Machine-learning estimates for possibly hypothetical materials.

With ML-r2SCAN meta-GGA, we obtain for Ba4Zn3Au in #25 a plasma energy of 2.8 eV.
Calculations on Sr10Zr3Te3O15 in #41 with ML-r²SCAN+rVV10 yield a modulus of elasticity in shear of 43 GPa.
Calculations on the (10-11) face of CoTa35CdBi17C18 in #156 with ML-r2SCAN meta-GGA yield a γ_surf of 1.3 J m-2.
Calculations on ordered ZnCu4Te1.5Se3.5 in #160 with ML-r²SCAN+rVV10 yield a predicted bandgap energy of 0.0 eV.
With ML-r2SCAN meta-GGA, we obtain for Mg14In28Ga3Ir3 in Amm2 a predicted bandgap energy of 0.0 eV.
With ML-r2SCAN meta-GGA, we obtain for amorphous Zr71Al17Fe12 oxide (remark: a learned potential made the glass) a static relative permittivity of 21.
With ML-HSE06 hybrid DFT, we obtain for AlV4Se8 in #216 a predicted bandgap energy of 0.8 eV.
With ML-r²SCAN+rVV10, we obtain for amorphous 70SiO2·14.4La2O3·10.6Nb2O5·5BaO (remark: a learned potential made the glass) a Young's modulus of 66 GPa.
With ML-r2SCAN meta-GGA, we obtain for MgZrN2 in #164 an average electron effective mass of 0.5 mₑ.
With ML-r²SCAN with HSE06 band edges, we obtain for a Tm-on-Al antisite in Tm3Al5O12 in #6 (at the chemical potential limit most favorable to the defect) (remark: further charges may be stable) a formation energy with the Fermi level at midgap of 1.7 eV.
Calculations on the diamond-type C (111)–Nb (110) interface with ML-r²SCAN+rVV10 (remark: this method failed a lab check) yield a W_sep of 2.9 J m-2.
With ML-r2SCAN meta-GGA, we obtain for FeMgPtGe2 in I-4m2 a formation energy per atom of -0.2 eV per atom.
With ML-r²SCAN+rVV10, we obtain for TiO2 (110) (P4_2/mnm)/LiBr (100), coincidence cell 2 (remark: this method failed a lab check) a W_sep of 0.4 J m-2.
With ML-PBE0, we obtain for Na2TiNbSi2O8(VO4) in Cc a static dielectric constant of 20.
With ML-r²SCAN and r²SCAN+rVV10, we obtain for Cs4Hf2Tl6Zn3Br24 in #2 a static dielectric constant of 11.
With ML-r2SCAN meta-GGA, we obtain for silicon dissolved at low concentration in Mo in #229 a solution enthalpy referenced to the pure solute element of -0.5 eV.
With ML-r2SCAN meta-GGA, we obtain for Ga3Cu on amorphous HfSiO4 (remark: a learned potential made the glass) an ideal work of separation with unrelaxed surfaces of 0.4 J m-2.
Calculations on Cs2Ba(C3)4 in Cmcm with ML-r2SCAN meta-GGA yield a formation energy per atom of -0.1 eV per atom.
Calculations on CdSe (0001) with a WP2 overlayer with ML-r2SCAN meta-GGA yield a γ_int of 1.5 J m-2.
With ML-r²SCAN+rVV10, we obtain for amorphous 88.3SiO2·10.1P2O5·1.7Al2O3 (remark: a learned potential made the glass) an energy of formation from the elements of -2.8 eV per atom.
With ML-r²SCAN with HSE06 band edges, we obtain for β-Ga2O3 (001) with an YSn3 overlayer (remark: this method failed a lab check) a ΦBn of 0.1 eV.
Calculations on ordered Mg0.5Cd0.5S in #166 with ML-r2SCAN meta-GGA (remark: without LO-TO splitting) yield a maximum zone-center phonon frequency (no LO-TO splitting) of 311 cm^-1.
With ML-r2SCAN meta-GGA, we obtain for amorphous Fe58Co20Mg12Zr10 alloy (remark: a learned potential made the glass; the modulus is about 15% above a fully relaxed glass's) a Young's modulus of 116 GPa.
Calculations on the (31-1) face of Fe2RhPt6 in #12 with ML-r2SCAN meta-GGA yield a r2SCAN-calculated chlorine adsorption energy ΔE_Cl of -1.2 eV.